Surrogate-model predictions

Q: What does estimated r2SCAN+rVV10 give for tetragonal Hf2Ge (101) on orthorhombic BaAu2P4 (001) (remark: this method failed a lab check: work of separation)?
A: The interface separation energy is 2.9 J m-2.

Q: What does estimated r2SCAN+rVV10 give for orthorhombic HfSi (210) on cubic LaN (100) (remark: this method failed a lab check: work of separation)?
A: The interface separation energy is 2.3 J m-2.

Task: estimate the estimated r2SCAN+rVV10 result for I4/m Nb4N5(100) on Im-3m Li(100).
Answer: interface separation energy 2.6 J m-2

Q: What does estimated r2SCAN+rVV10 give for Ag (001) on top of MgSiN2 (100) (remark: this method failed its lab check)?
A: The work of interfacial separation per unit area is 1.3 J m-2.